Crystal & Space group & Theory & L* \\
\hline
BaInSn & P3m1 & ML-DFT (r2SCAN) & 71.4 \\
intermetallic Y₂CuZn₄Al₃ & No. 115 & ML-DFT (r2SCAN) & 75.8 \\
rhodium indium tin silicide Rh₆In₂Sn₃Si₂ & No. 189 & ML-DFT (r2SCAN) & 76.2 \\
intermetallic Pd₈In₂Zn & No. 71 & ML-DFT (r2SCAN) & 82.2 \\